Surrogate-model predictions

Calculations on Fe$_\text{i}$–Si$_\text{Hf}$ in ferroelectric orthorhombic hafnium(IV) oxide with estimated HSE06 hybrid DFT (remark: shallow levels aren't counted) yield a (4+/3+) thermodynamic transition level below the conduction band edge of 5.14 eV.